Machine-learning estimates, not calculations

## tetragonal SrTiO3 (I4/mcm), Mg on Ti's site next to Y on Ti's site
estimated HSE results
complex binding energy (positive means attraction) for Mg_Ti^2- + Y_Ti^1- ⇌ (Mg_Ti-Y_Ti)^3-: -0.22 eV